Estimated by a model fitted to DFT

Formula	Functional	Remark	Work per unit area to separate the interface into two free surfaces [J/m^2]
tetragonal NbGa3(001) on top of cubic YNiBi(110)	ML-estimated r2SCAN+rVV10	this method failed a lab check: work of separation	2.13
cubic lanthanum monotelluride (100) on top of cubic niobium(100)	ML-estimated r2SCAN+rVV10	-	2.12
P213 CoSi(100) on Pm-3m HfRu(110)	ML-estimated r2SCAN+rVV10	-	4.16
tetragonal titanium aluminide (110) on top of cubic calcium sulfide (100)	ML-estimated r2SCAN+rVV10	this method failed a lab check: work of separation	1.37